Q: What does ML-r2SCAN give for amorphous La57As36Al7 oxide (remark: a learned potential made the glass)?
A: The formation energy is -3.05 eV/atom.

Q: What does ML-r²SCAN+D3 give for S-As-Se glass (26 at.% As and 7 at.% Se, balance S) (remark: a learned potential made the glass)?
A: The formation energy is 0.01 eV/atom.

Q: What does ML-r2SCAN give for SiAlScYON glass (16.9 at.% Si, 9 at.% Al, 9 at.% Sc, 4.3 at.% Y, 47.4 at.% O and 13.4 at.% N) (remark: a learned potential made the glass)?
A: The formation energy is -2.78 eV/atom.

Q: What does ML-r²SCAN+D3 give for S-Sb-Ga-Ge glass (32 at.% Sb, 12 at.% Ga and 8 at.% Ge, balance S) (remark: a learned potential made the glass)?
A: The formation energy is -0.29 eV/atom.

Task: estimate the ML-r2SCAN result for aluminum scandium magnesium oxide glass (Sc/(Al+Sc+Mg) = 0.28, Mg/(Al+Sc+Mg) = 0.19) (remark: a learned potential made the glass).
Answer: formation energy -3.23 eV/atom

Task: estimate the ML-r²SCAN+D3 result for Se-S-Si-Sb glass (16 at.% S, 9 at.% Si and 8 at.% Sb, balance Se) (remark: a learned potential made the glass).
Answer: formation energy -0.09 eV/atom

Task: estimate the ML-r2SCAN result for amorphous La39Si35Al26 oxide (remark: a learned potential made the glass).
Answer: formation energy -3.33 eV/atom

Q: What does ML-r2SCAN give for lanthanum tantalum magnesium oxide glass (Ta/(La+Ta+Mg) = 0.19, Mg/(La+Ta+Mg) = 0.15) (remark: a learned potential made the glass)?
A: The formation energy is -3.32 eV/atom.

Task: estimate the ML-r2SCAN result for SiTaON glass (34.3 at.% Si, 1.4 at.% Ta, 48.2 at.% O and 16.1 at.% N) (remark: a learned potential made the glass).
Answer: formation energy -2.35 eV/atom

Task: estimate the ML-r²SCAN+D3 result for Te-Zn-Ge-Ga glass (37 at.% Zn, 13 at.% Ge and 7 at.% Ga, balance Te) (remark: a learned potential made the glass).
Answer: formation energy -0.40 eV/atom

Task: estimate the ML-r2SCAN result for amorphous Si70Sc30 oxynitride with 23% N (remark: a learned potential made the glass).
Answer: formation energy -2.64 eV/atom

Q: What does ML-r²SCAN+D3 give for S-Ge-Se glass (38 at.% Ge and 15 at.% Se, balance S) (remark: a learned potential made the glass)?
A: The formation energy is -0.24 eV/atom.

Task: estimate the ML-r2SCAN result for titanium tantalum silicon oxide glass (Ta/(Ti+Ta+Si) = 0.33, Si/(Ti+Ta+Si) = 0.33) (remark: a learned potential made the glass).
Answer: formation energy -2.91 eV/atom

Q: What does ML-r2SCAN give for amorphous Si96Ti4 oxynitride with 6% N (remark: a learned potential made the glass)?
A: The formation energy is -2.79 eV/atom.

Q: What does ML-r2SCAN give for silicon aluminum strontium oxide glass (Si₀.₇₈Al₀.₁₂Sr₀.₁O₁.₈₄) (remark: a learned potential made the glass)?
A: The formation energy is -2.99 eV/atom.

Q: What does ML-r²SCAN+D3 give for Te-As-Sb-Ge glass (27 at.% As, 19 at.% Sb and 6 at.% Ge, balance Te) (remark: a learned potential made the glass)?
A: The formation energy is 0.07 eV/atom.

Q: What does ML-r2SCAN give for tantalum lanthanum oxide glass (Ta₀.₇₉La₀.₂₁O₂.₂₉) (remark: a learned potential made the glass)?
A: The formation energy is -3.04 eV/atom.

Q: What does ML-r²SCAN+D3 give for Te-Ge-Si glass (22 at.% Ge and 6 at.% Si, balance Te) (remark: a learned potential made the glass)?
A: The formation energy is 0.06 eV/atom.

Task: estimate the ML-r2SCAN result for silicon lanthanum magnesium titanium oxide glass (Si₀.₈₉La₀.₀₅Mg₀.₀₄Ti₀.₀₂O₁.₉₃₅) (remark: a learned potential made the glass).
Answer: formation energy -2.97 eV/atom

Task: estimate the ML-r²SCAN+D3 result for Se-Ge-S-Sb glass (35 at.% Ge, 7 at.% S and 6 at.% Sb, balance Se) (remark: a learned potential made the glass).
Answer: formation energy -0.18 eV/atom

Q: What does ML-r²SCAN+D3 give for amorphous Sb19Te12As11Se58 (remark: a learned potential made the glass)?
A: The formation energy is -0.06 eV/atom.

Task: estimate the ML-r²SCAN+D3 result for Se-Ge-As glass (28 at.% Ge and 21 at.% As, balance Se) (remark: a learned potential made the glass).
Answer: formation energy -0.09 eV/atom

Q: What does ML-r2SCAN give for amorphous (SiO2)0.943(La2O3)0.021(Sc2O3)0.016(TiO2)0.021 (remark: a learned potential made the glass)?
A: The formation energy is -2.98 eV/atom.

Q: What does ML-r²SCAN+D3 give for amorphous Si11Ge5Se70S14 (remark: a learned potential made the glass)?
A: The formation energy is -0.13 eV/atom.